A machine-learned model estimated all of the following values to approximate the stated functional; they are not calculations or measurements. Some random noise has been added.

Using estimated r2SCAN, we find that the segregation energy (negative when the best interface site is more stable than a site inside the semiconductor) for an interface between cobalt monosilicide and silicon(111) containing one Li atom in an interstitial position (remark: an idealized interface) is -1.5 eV.
Q: What is the estimated HSE06 association energy (neutral defects, positive if bound) for V_Te-Pd_Zn in zinc telluride (ZnTe)? A: 1.2 eV.
For reference, the estimated HSE06 binding energy (positive if they attract) (between neutral defects) for a nearest-neighbor C_i–Cr_i pair in diamond-cubic germanium (Fd-3m, #227) is 2.1 eV.
When the silver-iron pair (Agᵢ–Feᵢ) in Si is treated with estimated HSE06, the association energy (positive means attraction) for neutral pair from neutral constituents is 0.5 eV.
For a single Na interstitial at an interface site in the a-Sc0.9Si0.1O1.55/germanium(001) stack (remark: an idealized interface; a learned potential made the glass), the estimated r2SCAN segregation energy is about -3.83 eV.
When substitutional S where gold (fcc) meets silicon(111) (remark: an idealized interface) is treated with estimated r2SCAN, the solute segregation energy (energy with the dopant at its preferred interface site less that with it in the semiconductor) is about -2.0 eV.
Estimated r2SCAN best-site segregation energy (interface minus semiconductor interior) for the CuAl/silicon(001) heterointerface hosting Sb occupying one Si site (remark: an idealized interface): -1.14 eV.
As for an Ag substitutional complexed with an In substitutional in diamond cubic silicon, the complex binding energy for neutral defects (positive = bound) with estimated HSE06 comes out at 0.8 eV.
The estimated r2SCAN data give the energy of segregation (dopant at the optimal interface site minus dopant in the semiconductor) for one In atom in place of a host Si atom located at the silicon(001)/molybdenum (bcc) boundary (remark: an idealized interface) as -0.96 eV.
The short answer is that the estimated r2SCAN+rVV10 relaxed work of separation for the copper(111)/scheelite-structured hafnium germanate (001) junction incorporating 2.8 atoms/nm² of Cl (remark: this method failed a lab check: a work of adhesion's change between two substrates) is 0.5 J/m2.
The estimated HSE06 value of the vacancy-dopant cluster binding energy (amount by which the neutral cluster lies below all its isolated neutral parts) for the vacancy-dopant cluster Se3BV in elemental silicon-I is about 8.92 eV.
